compound  method  remark  band offset VBM(film) − VBM(substrate) [eV]
Ag₂GeO₃(010) on top of CdO(100)  ML-r²SCAN+rVV10 with HSE06 band edges  -  0.49
F-43m AlSb(110) on I-42m Cu2CdGeSe4(001)  ML-r²SCAN+rVV10 with HSE06 band edges  -  0.18
Pnnm FeP2(010) on C2/m Zn2V2O7(021)  ML-r²SCAN+rVV10 with HSE06 band edges  -  1.83
P61 In2Se3(10-10) on P42/mmc PtS(101)  ML-r²SCAN+rVV10 with HSE06 band edges  -  -0.39
SiC(100) (F4̄3m) on top of OsAl₂(001)  ML-r²SCAN+rVV10 with HSE06 band edges  -  -0.97
Immm LiC(011) on Cmcm CaPtO3(110)  ML-r²SCAN+rVV10 with HSE06 band edges  -  -1.63
InTaO₄(110) on top of SrTiO₃(100), fit 4  ML-r²SCAN+rVV10 with HSE06 band edges  -  -0.90
Ba₃TiS₅(001) on top of CuPN₂(101)  ML-r²SCAN+rVV10 with HSE06 band edges  -  0.71
Ga₂AsP(001) [zincblende (100)] on top of Tm₂O₂Te(011̄1) (P3̄m1)  ML-r²SCAN+rVV10 with HSE06 band edges  4f levels left out  -0.01
MgH₂(110) on top of Si(111)  ML-r²SCAN+rVV10 with HSE06 band edges  -  -2.69
F-43m YNiBi(110) on F-43m AlAs(100), fit 2  ML-r²SCAN+rVV10 with HSE06 band edges  -  1.16
P4mm PbTiO3(100) on I4/mmm Ca4P2O(001), fit 2  ML-r²SCAN+rVV10 with HSE06 band edges  -  -2.10